Calculated results with some random noise added

{"formula": "monoclinic hafnium oxide", "case": "complex of a substitutional W impurity at the Hf site and a substitutional Mg impurity at the Hf site", "xc": "approximate hybrid DFT (HSE06)", "complex binding energy (positive means attraction) for Mg(Hf)^{-2} + W(Hf)^{-1} -> (Mg(Hf)-W(Hf))^{-3} [eV]": -0.3}
{"formula": "monoclinic zirconia", "case": "complex of a substitutional Ti impurity at the Zr site and a substitutional Ga impurity at the Zr site", "xc": "approximate hybrid DFT (HSE06)", "complex binding energy (positive means attraction) for Ga(Zr)^{-1} + Ti(Zr)^{0} -> (Ga(Zr)-Ti(Zr))^{-1} [eV]": 0.23}
{"formula": "β-gallium oxide", "sg": "C2/m, no. 12", "case": "complex of a substitutional S impurity at the O site and a substitutional S impurity at the O site", "xc": "approximate hybrid DFT (HSE06)", "E(0/+2) - E_VBM [eV]": 2.01}
{"formula": "4H-SiC", "sg": "P63mc", "case": "vacancy of C next to a vacancy of C", "xc": "approximate hybrid DFT (HSE06)", "complex binding energy (positive means attraction) for V(C)^{-1} + V(C)^{-1} -> (V(C)-V(C))^{-2} [eV]": 1.87}